Approximate values: calculated results with some random noise added.

For the Cl–vacancy pair moving on the O sublattice in rutile germanium(IV) oxide (+1 charge state), we find the approximate HSE06 max. E_TS over solute jumps to be about 2.99 eV.
According to approximate r2SCAN, the max. E_TS over solute jumps for the N–vacancy pair moving on the O sublattice in rutile titanium(IV) oxide (+1 charge state) (remark: The test that the top is a first-order saddle didn't settle) equals 1.49 eV.
The approximate HSE06 value of the max. E_TS over solute jumps for the B–vacancy pair moving on the C sublattice in diamond-cubic carbon (-2 charge state, unpaired electrons: 1) is 1.06 eV.
When N migration by the vacancy mechanism in Si (Fd-3m, diamond-cubic, on Si's site, paired with a vacancy of Si, charge -1, unpaired electrons: 2) is treated with approximate r2SCAN, the max. E_TS over solute jumps is about 2.74 eV.
Next is the Te–vacancy pair moving on the Si sublattice in 3C-carborundum (neutral) (remark: r2SCAN's barrier changed by +0.47 eV from the smaller supercell to the larger, so it may not be converged in the cell's size; The program warned of excitonic_instability at the lowest form or on the highest hop, so an electronic state may not be the lowest; At the highest saddle the closed shell isn't the lowest electronic state), where approximate r2SCAN puts the max. E_TS over solute jumps at 3.89 eV.
